Estimates, from a fitted model

Columns: ML-estimated thermal conductivity [W/m·K]; ML-estimated Debye temperature [kelvin]; ML-estimated volume per atom [Å³]; ML-estimated melting temperature T_m [K]
Ca₁.₀₀₄Mg₀.₉₈₂Fe₀.₀₁₁Mn₀.₀₀₃Si₀.₁C₁.₉O₆: 5.2 579 10.61 1300
Br1 Cl6 S6 W1: 0.96 151 26.6 380
P₀.₉₉Co₀.₀₁: 15.9 326 20.4 870
Cd₀.₇₈Mg₀.₂₂Se (cadmium magnesium selenide): 3.07 190 27.5 1400
La2Ge2Te7: 0.67 168 32.6 1100
GaO (gallium oxide) (C2/m): 19.1 376 14.15 1600
Ga8 P3 Pd13: 13.2 243 14.77 1100
KMnAlTe₃ (potassium manganese aluminum telluride): 1.03 157 33.4 1100